Estimated by a model fitted to DFT

La2O3 (P-3m1), Sr on interstitial sites, q = +2, hexagonal | surrogate r2SCAN | migration barrier: 1.44 eV
SrTiO3 (I4/mcm), migration of interstitial Ta, tetragonal, charge +3 | ML-estimated HSE06 | migration energy: 2.28 eV
ZnTe, Hf_Zn with a neighbouring V_Zn carrying total charge 0, zinc-blende | ML-estimated HSE06 | migration barrier: 1.51 eV
wurtzite AlN, Fe_i in charge state +1 | ML-predicted r2SCAN | migration barrier: 1.19 eV
tetragonal ZrO2, -2 state of Te on interstitial sites | ML-estimated HSE06 | migration enthalpy: 1.32 eV
ZnO (P63mc), diffusing N interstitials with charge 0, wurtzite | ML-r2SCAN | kinetic barrier to long-range diffusion: 1.64 eV
SiC (P63mc), In migration by the vacancy mechanism, 4H, on Si's site, paired with a vacancy of Si, charge 0 | surrogate r2SCAN | energy barrier for diffusion (excluding formation): 5.84 eV
fcc Rh, Nb_Rh–V_Rh pair | surrogate r2SCAN | migration barrier: 1.8 eV
TaN (P-6m2), vacancy-mediated Sr diffusion, WC-type, on N's site, paired with a vacancy of N | ML-predicted r2SCAN | migration barrier: 4.6 eV
Cu2O, +1 state of Hf atom at an interstitial site, cuprite | ML-r2SCAN | migration barrier: 1.13 eV
Al2O3, +5 state of Ta in interstitial configuration, θ-phase | ML-estimated r2SCAN | rate-limiting migration barrier: 2.37 eV
ZrSiO4, S in interstitial configuration, q = 0, zircon-type | surrogate r2SCAN | long-range migration barrier: 0.5 eV
Ga2O3, 0 state of vacancy-mediated Si_O (V_O partner), β-phase | ML-estimated r2SCAN | diffusion barrier: 2.82 eV
Hf0.5Zr0.5O2 in hafnia's polar orthorhombic form, with Hf and Zr in alternate (001) planes, mobile interstitial I in charge state +3 | estimated HSE06 | hopping barrier for long-range diffusion: 1.75 eV
rock-salt MgO, interstitial Ti with charge +3 | ML-predicted HSE06 | diffusion barrier: 1.7 eV
GaAs (F-43m), niobium migration by the interstitial mechanism, zinc-blende, charge +1 | estimated r2SCAN | migration enthalpy: 1.43 eV
WSe2 (P63/mmc), Si on interstitial sites, q = +2, bulk 2H | estimated HSE06 | diffusion barrier: 1.34 eV
CdTe (F-43m), +3 state of Re interstitial, zinc-blende | surrogate r2SCAN | diffusion barrier: 1.29 eV
hafnium(IV) oxide (HfO₂) (P2₁/c, #14), vanadium diffusing interstitially, monoclinic, q = 0 | surrogate DFT (r2SCAN) | migration barrier: 2.58 eV
fluorite CaF2, La interstitial [+3] | surrogate HSE06 | rate-limiting migration barrier: 2.71 eV
SiO2 (P3221), vacancy-mediated As diffusion, α-quartz, on O's site, paired with a vacancy of O, charge +1 | ML-predicted r2SCAN | migration barrier: 3.93 eV
rhombohedral YOF, interstitial Cr atoms [+2] | ML-estimated r2SCAN | migration barrier: 1.86 eV
GaSb, mobile interstitial Ti [0], zinc-blende | surrogate HSE06 | migration energy: 1.18 eV
ZnS (F-43m), Ga atom at an interstitial site in charge state -1, zinc-blende | ML-estimated r2SCAN | migration barrier: 1.02 eV
diamond-cubic germanium, interstitial vanadium diffusion, q = 0 | surrogate r2SCAN | migration barrier: 0.94 eV
HfSiO4 (I41/amd), interstitial Ni atoms with charge +1, zircon-type | surrogate HSE06 | migration barrier: 0.41 eV
BN (P63/mmc), Cr_i in the 0 charge state, hexagonal | ML-HSE06 | migration energy: 0.27 eV
Y2O3, Co interstitial, q = +2, bixbyite | ML-HSE06 | migration barrier: 1.19 eV
fluorite-type NiSi2, Cu_Si + V_Si complex | ML-predicted r2SCAN | migration barrier: 1.67 eV
rutile GeO2, H on interstitial sites in charge state -1 | ML-r2SCAN | migration barrier: 0.79 eV
zinc-blende GaP, Si on interstitial sites carrying total charge +2 | ML-predicted r2SCAN | kinetic barrier to long-range diffusion: 1.18 eV
orthorhombic YF3, +1 state of diffusing Bi interstitials | ML-predicted r2SCAN | migration barrier: 0.99 eV